# Predictions of a model fitted to DFT for materials that may not exist (not first-principles results)

formula  symmetry  case  method  remark  result
silicon tantalum oxynitride glass (Si0.82Ta0.18O1.469N0.414)  -  -  an ML model of a learned potential  -  density 3.4 g cm⁻³
P41212 TeO2(101) on Fd-3m ZnGa2O4(100)  -  -  ML-r2SCAN+rVV10  this method failed a lab check  work of separation (WoS) 1.4 J/m2
amorphous Ca0.6Hf0.4O1.4 on Ge  -  -  ML-r2SCAN with hybrid band edges  a learned potential made the glass; this method failed a lab check  CBO (Ca0.6Hf0.4O1.4 relative to Ge) 2.6 eV
GeRuO4  Cmcm  (131) surface  an ML model of the study of adsorption in HSE06 (starting from r2SCAN's structures)  -  hybrid-DFT (HSE06) adsorption energy for *O 2.2 eV
Nb3Ga/AlP(110) stack  -  -  ML-r²SCAN  -  interface energy 0.6 J/m2
Zn4Ta2O9  C2/c, monoclinic  -  ML-r²SCAN  -  effective mass of a hole (m*_h) 2.6 mₑ
Cu2GeSe3  Cmc21  Ru on Ge's site  ML-r2SCAN+rVV10 with HSE06 band edges  further charges may be stable  charge-state transition level (0/-1) referenced to the VBM 0.4 eV
BaScAgSe3  P1  -  ML-DD-RSH-CAM with spin-orbit coupling  -  estimated bandgap energy 1.8 eV
BaSrIn2Ge2N6  P21, monoclinic  -  ML-HSE  -  enthalpy of formation -0.4 eV per atom
Y2Ni5SnB2  P4/mbm, tetragonal  -  ML-r²SCAN  -  enthalpy of formation -0.5 eV per atom
Ca2AlGaO5  I-4, tetragonal  neutral Va_O, O-rich  ML-r2SCAN+U  -  energy of formation 5.0 eV
Co5Be2(20-1) surface  C2/c, monoclinic  -  ML-r²SCAN  -  vacuum work function 4.7 eV